{"compound": "Fe9Ge2Ru3Pt8", "space_group": "Amm2", "method": "ML-r²SCAN", "ε_2^inter(1 eV)": 42.2}
{"compound": "Mg-Zn-Co-Au compound Mg5Zn8CoAu7", "space_group": "P4/mmm", "method": "ML-r²SCAN", "ε_2^inter(1 eV)": 46.9}
{"compound": "PdCu4O3", "space_group": "Immm", "method": "ML-r²SCAN", "ε_2^inter(1 eV)": 4.44}
{"compound": "Pd-Fe-Ga compound Pd5FeGa2", "space_group": "Pbam", "method": "ML-r²SCAN", "ε_2^inter(1 eV)": 50.8}
{"compound": "CuTe5 (copper telluride)", "space_group": "Cmmm", "method": "ML-r²SCAN", "ε_2^inter(1 eV)": 62}
{"compound": "BaMgIn3", "space_group": "I4mm", "method": "ML-r²SCAN", "ε_2^inter(1 eV)": 24.3}
{"compound": "BaPd2In2", "space_group": "I4/mmm", "method": "ML-r²SCAN", "ε_2^inter(1 eV)": 31.8}
{"compound": "Zr-Ni-Rh compound Zr6NiRh", "space_group": "Pm-3", "method": "ML-r²SCAN", "ε_2^inter(1 eV)": 48.8}
{"compound": "Al-Ir-Pd-Pt compound Al2Ir3PdPt6", "space_group": "P4_332", "method": "ML-r²SCAN", "ε_2^inter(1 eV)": 61}
{"compound": "Hf4AsS5", "space_group": "C2/m", "method": "ML-r²SCAN", "ε_2^inter(1 eV)": 4.35}
{"compound": "ZrMn3Nb3Ge2", "space_group": "P4/nmm", "method": "ML-r²SCAN", "ε_2^inter(1 eV)": 39.1}
{"compound": "Ba2CaFe6Ag6Pd", "space_group": "P6/mmm", "method": "ML-r²SCAN", "ε_2^inter(1 eV)": 30.7}
{"compound": "Zr2InGe4 (zirconium indium germanide)", "space_group": "Cmcm", "method": "ML-r²SCAN", "ε_2^inter(1 eV)": 36.6}
{"compound": "Y-Mg-Cu compound YMgCu10", "space_group": "Pmmm", "method": "ML-r²SCAN", "ε_2^inter(1 eV)": 32.1}
{"compound": "La-Au-Sn compound La8AuSn2", "space_group": "C2/m", "method": "ML-r²SCAN", "ε_2^inter(1 eV)": 41.4}
{"compound": "Sc2Pt4GaSi (scandium platinum gallium silicide)", "space_group": "Amm2", "method": "ML-r²SCAN", "ε_2^inter(1 eV)": 16.6}
{"compound": "Sc3Se4 (scandium selenide)", "space_group": "C2/m", "method": "ML-r²SCAN+rVV10", "ε_2^inter(1 eV)": 3.08}
{"compound": "Y-Ag compound YAg3", "space_group": "R-3m", "method": "ML-r²SCAN", "ε_2^inter(1 eV)": 37.3}
{"compound": "BaCaB12 (barium calcium boride)", "space_group": "Fm-3m", "method": "ML-r²SCAN", "ε_2^inter(1 eV)": 0.062}
{"compound": "Sr4Si4AgTe4Pd7", "space_group": "Imm2", "method": "ML-r²SCAN", "ε_2^inter(1 eV)": 16.3}
{"compound": "Hf-Zr-In compound Hf4ZrIn", "space_group": "C2/m", "method": "ML-r²SCAN", "ε_2^inter(1 eV)": 42.8}
{"compound": "Ru-W-Al compound Ru2W3Al", "space_group": "Imma", "method": "ML-r²SCAN", "ε_2^inter(1 eV)": 34.7}
{"compound": "Y-Ir-Pd compound Y6Ir5Pd", "space_group": "Immm", "method": "ML-r²SCAN", "ε_2^inter(1 eV)": 42.5}
{"compound": "TaRuAuHf", "space_group": "P4mm", "method": "ML-r²SCAN", "ε_2^inter(1 eV)": 34.1}
{"compound": "Pt-Rh-Zn compound Pt3Rh4Zn", "space_group": "P4/mmm", "method": "ML-r²SCAN", "ε_2^inter(1 eV)": 76}
{"compound": "Y2Pd4GaZn3", "space_group": "P-4m2", "method": "ML-r²SCAN", "ε_2^inter(1 eV)": 37.9}
{"compound": "Pd-Pt-Ga compound PdPt5Ga2", "space_group": "Pbam", "method": "ML-r²SCAN", "ε_2^inter(1 eV)": 22.5}
{"compound": "Ba3Sc3TaSiB36", "space_group": "Pmmm", "method": "ML-r²SCAN", "ε_2^inter(1 eV)": 7.8}
{"compound": "La-Al-Ca-Zn compound LaAlCa2Zn", "space_group": "P4/mmm", "method": "ML-r²SCAN", "ε_2^inter(1 eV)": 31.1}
{"compound": "Ni4SnGe2Pd8Au9", "space_group": "Amm2", "method": "ML-r²SCAN", "ε_2^inter(1 eV)": 39.0}
{"compound": "Sb6Ir3Pd2Rh", "space_group": "P2_1/m", "method": "ML-r²SCAN", "ε_2^inter(1 eV)": 28.1}
{"compound": "La-Rh-Zn compound La3Rh4Zn4", "space_group": "Immm", "method": "ML-r²SCAN", "ε_2^inter(1 eV)": 38.9}